Pm-3m ScAl3(100) on F-43m ZnTe(100) by ML-r2SCAN+rVV10 (remark: this method failed a lab check) -> work of separation 1.18 J/m²
molybdenum difluoride dioxide (MoO2F2) (R-3m) by ML-r2SCAN+rVV10 -> m_h 3.3 m_e
vanadium molybdenum oxide VMoO3 (R3c), Va_O defect by ML-r2SCAN with HSE06 band edges (remark: further charges may be stable) -> (+/0) donor level above the valence band 1.09 eV
F-43m ZnSe(110) on P-3m1 MgAl2C2(0001) by ML-r2SCAN+rVV10 with HSE06 band edges -> valence band offset E_v(ZnSe) − E_v(MgAl2C2) -0.98 eV
tetragonal Cu2CdSiTe4(103) contacted by anti-ThCr2Si2-type Gd2BiO2(001), lattice match 3 by ML-r2SCAN+rVV10 with HSE06 band edges (remark: this method failed a lab check; 4f levels left out) -> electron injection barrier 0.66 eV
scandium tantalum oxide ScTa3O9 (Cc) by ML-r2SCAN -> effective mass of electrons 1.30 m_e
interface between tantalum(110) and M′-fergusonite-structured yttrium tantalate (010) by ML-r2SCAN+rVV10 with HSE06 band edges -> electron injection barrier 1.20 eV
Al5P3SeTe2 (Pmc21), Ge_P defect by an ML model of the study of a defect (r2SCAN+rVV10, against HSE06's band edges, with one trapped carrier's self-interaction removed) (remark: further charges may be stable) -> E_f(defect) at E_F = (E_V + E_C)/2 for the most favorable chemical potentials 0.47 eV